MnFe2B (Pnma) by ML-r2SCAN meta-GGA => estimated energy band gap 0.00 eV
amorphous SiO2/HfO2 with an oxide layer of 50% V and 50% Y, at 3.6×10¹⁴ cations/cm² by ML-r2SCAN meta-GGA (remark: a learned potential made the glass; this method failed a lab check; the HfO2 is largely crystalline) => gate threshold voltage shift -0.237 V
CsNiAsO4 (R-3) by ML-HSE06 hybrid DFT => high-frequency dielectric constant 2.96
Sb₈Te₉ (R3̄m), tellurium vacancy migration, path: the easiest by ML-r²SCAN+rVV10 on a learned potential's paths => activation barrier for hopping 1.12 eV
TiGa₃(112) contact on RuTe₂(100) by ML-r²SCAN+rVV10 with HSE06 band edges (remark: this method failed a lab check) => n-SBH -0.39 eV
SnO monolayer contacted by Zn(0001) by ML-r²SCAN+rVV10 with HSE06 band edges (remark: this method failed a lab check) => n-SBH 1.63 eV
Te (Im3̄m), dilute Y solute by ML-r2SCAN meta-GGA => heat of solution ΔH_sol from the pure element -3.17 eV
amorphous Si64Y25Al11 oxide by ML-HSE06 hybrid DFT (remark: a learned potential made the glass) => estimated bandgap with tail states 5.83 eV
Ag₄Ca₂Ba (Immm), (010) surface by ML-RPBE => RPBE adsorption energy of H -0.19 eV
MoSe₂ monolayer contacted by RuAl(110) by ML-r²SCAN+rVV10 with HSE06 band edges (remark: this method failed a lab check) => n-SBH 0.82 eV
ScPt2Au (I4/mmm) by ML-r2SCAN meta-GGA => estimated energy band gap 0.00 eV
OsRe on amorphous HfO2 with 7 O/nm² between them by ML-r2SCAN meta-GGA (remark: a learned potential made the glass) => rigid work of separation 2.16 J/m2
RuNbSc₆Se₄ (P6₃/mmc) by ML-r2SCAN meta-GGA => bulk modulus B 89 GPa
Mo₂ScAgO₈ (P2/c), (010) surface by ML-r2SCAN meta-GGA => surface energy 0.39 J/m2
ZnS0.125Te0.875/Zn0.625Cd0.375Se on InP(001) by ML-HSE06 + SOC (remark: this method failed a lab check) => band offset CBM(Zn₀.₆₂₅Cd₀.₃₇₅Se) − CBM(ZnS₀.₁₂₅Te₀.₈₇₅) -0.95 eV
Zn₅Nb₄Rb₆TeS₂₆ (P1̄) by ML-HSE06 hybrid DFT => estimated energy band gap 2.66 eV